Properties predicted by machine learning for materials that may not exist

## Rh (001)/TiAl-terminated Ti₃AlN (001) interface
ML-r2SCAN+rVV10 results
remark: this method failed a lab check
interface separation energy: 5.43 J/m2